Estimated by a model fitted to DFT

I4/mmm Mn2Au(103) on Cmc21 MoP2(010)
functional: surrogate r2SCAN+rVV10
work of separation: 2.16 J/m²

YbIn(110) on top of TlCl(100)
functional: surrogate r2SCAN+rVV10
remark: this method failed a lab check: work of separation
work of separation: 0.77 J/m²